Approximate values: calculated results with some random noise added.

The approximate HSE06 prediction for the dopant energy at the interface relative to that in bulk GaSb of Be in place of Ga at the interface of InAs on GaSb(001) (1.33×10¹⁴ per cm²) is -0.04 eV.
The approximate r2SCAN with HSE06 band edges number for the barrier height Φ_Bn of YSi deposited on CdZnTe2(001) (remark: this method failed a lab check: a barrier's change between two contacts on one III–V crystal; this method failed a lab check: a barrier's change between two nitrides or other such compounds on Si or Ge) is 0.9 eV.
For a-Ti0.50Si0.50/Si contact sample #10 with Si-site Se in the film (site #9, neighbors 5 × Ti, 1 × Si), approximate r2SCAN (VASP, relaxed) gives the segregation energy relative to the bulk as about -1.47 eV.
Density functional theory with approximate r2SCAN+rVV10 with HSE06 band edges puts the barrier height Φ_Bp for cubic KTaO3(110) with a TiSi2(111) [Fddd] overlayer (remark: this method failed a lab check: a barrier's change between two metals on one substrate) at 3.36 eV.
The electron barrier height shift for Sb_Si at the a-Ti0.50Si0.50/Si contact (sample 7, plane 1, site 3, neighbours: 4 Ti, 2 Si), according to approximate HSE06 + spin-orbit coupling, is about 0.1 eV.
The approximate HSE06 prediction for the association energy for neutral defects (positive means attraction) of Sn on Ga's site next to a vacancy of Ga in InGaZnO4 (P2/m, an ordered alloy) (remark: the host may rearrange around v_Ga(0); v_Ga can rearrange into a lower defect) is about 1.57 eV.
Approximate HSE06 | diffusion of interstitial N in O2 Zr1 (P42/nmc, #137, tetragonal, q=+3) (remark: The lowest form's or the saddle's largest moves, in the smaller cell and then in HSE06, add up to over 0.8 Å, so HSE06's value is less sure) | migration barrier for 3D diffusion | 0.92 eV
If you need the valence band step from In0.5Ga0.5As to AlAs0.75Sb0.25 for an AlSb0.25As0.75/Ga0.5In0.5As heterostructure, (001) orientation, at the in-plane lattice constant of InP, approximate HSE06 + spin-orbit coupling gives 0.01 eV.
The approximate r²SCAN ε(0/-) − E_v for H_i in c-BAs is 0.6 eV.
With exchange and correlation described by approximate r2SCAN with HSE06 band edges, the barrier height Φ_Bp for CoSi2 deposited on InGaAs2(110) (remark: this method failed a lab check: a barrier's change between two contacts on one III–V crystal; this method failed a lab check: a barrier's change between two nitrides or other such compounds on Si or Ge) is 0.52 eV.
For diffusion of interstitial Ar in Ga1 In1 O4 Zn1 (P2/m, #10, ordered crystalline, q=0), approximate HSE06 gives the migration energy along [0 1 0] as about 0.6 eV.
The approximate PBE0 functional places the ε(0/-) − E_v for Al_Sn–Al_Sn in rutile SnO2 at 0.36 eV.
The approximate HSE06 prediction for the ε(-/3-) − E_v of In on Hf's site next to Sn on Hf's site in monoclinic HfO2 (P21/c) is about 4.92 eV.
At the approximate r²SCAN level, the ε(-/2-) − E_v for Cu on Ga's site next to Si on As's site in zinc-blende GaAs (F-43m) (remark: Cu_Ga–Si_As can rearrange into a lower defect) is about 0.28 eV.
